Approximate values from a learned model for possibly hypothetical materials (not first-principles results).

Crystal	Space group	Theory	Remark	Highest-frequency Γ mode without LO–TO splitting [cm^-1]
tetragonal Al₂AuH₄	P4₃2₁2	ML-r²SCAN	without LO-TO splitting	1790
triclinic C₆H₁₄N₄O₄S	P1	ML-r²SCAN	without LO-TO splitting	3428
monoclinic Ca₂YNbO₆	P2₁/c	ML-r²SCAN	without LO-TO splitting	775
orthorhombic Mg₂NbBO₆	Pnma	ML-r²SCAN	without LO-TO splitting	1101
hexagonal Y₃CuSiTe₇	P6₃	ML-r²SCAN	without LO-TO splitting	367
orthorhombic Mg₂ScRuO₆	Cmcm	ML-r²SCAN+U	without LO-TO splitting	773
monoclinic FeCoPbO₅	P2₁	ML-r²SCANh	without LO-TO splitting	691
monoclinic La₂PaTa₃O₁₀	P2	ML-r²SCANh	without LO-TO splitting	728
cubic Ba₂Sr₆Ti₈SeO₂₅	Im3̄m	ML-r²SCAN	without LO-TO splitting	794
monoclinic Ba₃FeGe₅O₁₄	C2	ML-r²SCAN+U	without LO-TO splitting	850
trigonal LiBaPO₄ (lithium barium phosphate)	P31c	ML-r²SCAN	without LO-TO splitting	1092
monoclinic Ca₃Y₃Mn₂H₆S₁₆	P2₁/m	ML-r²SCAN+U	without LO-TO splitting	2502